Estimates for ideal, clean interfaces

[surrogate r2SCAN+rVV10] film of Cu (100) on Cu3Ge (001): work of separation = 2.9 J/m²
[surrogate r2SCAN+rVV10] film of ZrSi2 (001) on Pr2O2S (0001) (remark: this method failed a lab check: work of separation): work of separation = 1.2 J/m²
[surrogate r2SCAN+rVV10] film of BeTe (110) on InSe (0001) (P-6m2): work of separation = 0.2 J/m²
[surrogate r2SCAN+rVV10] film of FePd (001) on CoPt (001): work of separation = 6 J/m²
[surrogate r2SCAN+rVV10] film of Ho (10-10) on Sc2C (0001): work of separation = 2.3 J/m²
[surrogate r2SCAN+rVV10] K (110)/Al-ended V2AlC (0001) stack (remark: this method has passed no lab check, and failed one on pairs that react): work of separation = 0.8 J/m²
[surrogate r2SCAN+rVV10] Pbca HfO2(001) on Fm-3m YN(100): work of separation = 1.9 J/m²
[surrogate r2SCAN+rVV10] Pm-3m TaIr3(100) on Pbca PdSe2(001) (remark: this method failed a lab check: work of separation): work of separation = 2.6 J/m²
[surrogate r2SCAN+rVV10] film of TbHg (110) on Nb (110): work of separation = 2.9 J/m²
[surrogate r2SCAN+rVV10] film of Ti2AlN (10-10) on NbRu (110): work of separation = 2.6 J/m²
[surrogate r2SCAN+rVV10] film of Cs (111) on LaNi2 (111): work of separation = 0.6 J/m²
[surrogate r2SCAN+rVV10] film of LaMg (110) on Sr3Ti2O7 (001) (remark: this method failed a lab check: work of separation): work of separation = 1.1 J/m²
[surrogate r2SCAN+rVV10] film of Ni3Si (100) on Mo2C (111): work of separation = 4.7 J/m²
[surrogate r2SCAN+rVV10] film of HfGeO4 (001) on ThO2 (111): work of separation = 1.8 J/m²
[surrogate r2SCAN+rVV10] P-6m2 NbN(10-11) on Pm-3m FeCo(110): work of separation = 4 J/m²
[surrogate r2SCAN+rVV10] film of TiSe2 (0001) on LaOS (110) (remark: this method failed a lab check: work of separation): work of separation = 0.5 J/m²